Machine-learning estimates, not calculations

Compound & Theory & Remark & Result \\
\hline
Ta$_2$B(001) on top of Sb$_2$Se$_3$(101) & ML-r2SCAN+rVV10 & this method failed a lab check: work of separation & separation work 2.79 J/m2 \\
Sb(01-15) on top of hexagonal CdS(11-20) & ML-r2SCAN+rVV10 & this method failed a lab check: work of separation & separation work 0.45 J/m2 \\
Ti$_2$AlN(0001) on top of InI(111) & ML-r2SCAN+rVV10 & this method failed a lab check: work of separation & separation work 1.82 J/m2 \\
Bi$_2$Te$_2$S(0001) on top of PbF$_2$(111) & ML-r2SCAN+rVV10 & - & separation work 0.33 J/m2 \\
Ba$_4$As$_2$O(110) on top of Li$_2$CN$_2$(100) & ML-r2SCAN+rVV10 & - & separation work 0.21 J/m2 \\
Pm-3m SrTl(100) on Fm-3m Co2FeAl(100) & ML-r2SCAN+rVV10 & - & separation work 3.04 J/m2 \\
TaSe$_3$(001) on top of Y$_2$Ti$_2$O$_7$(110) & ML-r2SCAN+rVV10 & this method failed a lab check: work of separation & separation work 0.37 J/m2 \\
hexagonal Co(0001) on top of Te(10-10) & ML-r2SCAN+rVV10 & this method failed a lab check: work of separation & separation work 2.01 J/m2 \\
P63/mmc Zn(0001) on Pm-3m MgPd(110) & ML-r2SCAN+rVV10 & - & separation work 1.89 J/m2 \\
P4/nmm ZrS(001) on R-3m BaTiF6(10-10) & ML-r2SCAN+rVV10 & this method failed a lab check: work of separation & separation work 0.55 J/m2 \\
C-terminated WC(0001) (tungsten carbide structure)/Rh(111) interface & ML-r2SCAN+rVV10 & this method has passed no lab check, and failed one on pairs that react & ideal work of separation (W$_{sep}$) 5.58 J/m2 \\
Cr$_2$AlC(0001) on top of InAs(111)A & ML-r2SCAN+rVV10 & this method failed a lab check: work of separation & separation work 2.98 J/m2 \\
La$_2$Zr$_2$O$_7$(110) on top of CsH(110) & ML-r2SCAN+rVV10 & - & separation work 0.61 J/m2 \\
Al(110) on top of TiN(100) & ML-r2SCAN+rVV10 & - & separation work 1.18 J/m2 \\
Pnma Sr2Sn(001) on P6/mmm Li3N(10-10) & ML-r2SCAN+rVV10 & - & separation work 0.61 J/m2 \\
CoSi$_2$(111) on top of MnPd(110) & ML-r2SCAN+rVV10 & - & separation work 3.21 J/m2 \\